Machine-learning estimates, not calculations

When Sn at a site normally held by Al and Lu at a site normally held by Al side by side in α-Al2O3 is calculated with ML-predicted HSE06, the binding energy (positive if they attract) (Lu_Al(0) + Sn_Al(-1) → Lu_Al–Sn_Al(-1)) is 0.34 eV. We ran ML-HSE06 on interstitial Li paired with the Al-on-Si substitution at nearest-neighbour distance in 3C-SiC and found that its fixed-charge binding energy for Al_Si(-1) + Li_i(+1) → Al_Si–Li_i(0) is 0.66 eV. When the Y-on-Hf substitution in the first coordination shell of substitutional Ca on the Hf site in polar orthorhombic HfO2 is calculated with ML-predicted HSE06 (remark: shallow levels aren't counted), the E(0/-1) − E_VBM is 0.89 eV. We ran ML-estimated HSE06 on a nearest-neighbor pair of an O_N substitution and Cl on the N site in wurtzite GaN and found that its binding energy (positive if they attract) (Fermi level at the conduction band's bottom) is 0.27 eV. We ran surrogate HSE06 on a Si interstitial beside a Co_i interstitial in diamond cubic Si and found that its binding energy at E_F = the conduction band's bottom is 1.71 eV. We ran estimated HSE06 on substitutional As on the Al site and one Zn atom in place of a host Al atom side by side in wurtzite AlN (P63mc) and found that its binding energy at E_F = mid-gap is 1.19 eV. We ran ML-estimated HSE06 on substitutional Ga on the Zr site directly beside O at an interstitial site in monoclinic ZrO2 and found that its association energy for Ga_Zr(-1) + O_i(+1) → Ga_Zr–O_i(0) is 0.96 eV. When a Sn_Si substitution paired with Te in place of one O atom in alpha-quartz SiO2 (P3221) is calculated with estimated HSE06, the energy gain upon Sn_Si(-1) + Te_O(-1) → Sn_Si–Te_O(-2) is 0.96 eV.